Surrogate-model predictions (not calculations):

| Crystal | Space group | Functional | Spin-splitting energy ΔE (CB) [meV] |
|---|---|---|---|
| monoclinic HfBr₂Cl₂ | P2/c | ML-r2SCAN + SOC | 0.0 |
| Sr4Bi6O12S | I-43m | ML-r2SCAN + SOC | 1.6 |
| trigonal InAcSeO₆ | P3̄1c | ML-r2SCAN + SOC | 0.0 |
| La2ZnS4 | P21/m | ML-r2SCAN + SOC | 0.0 |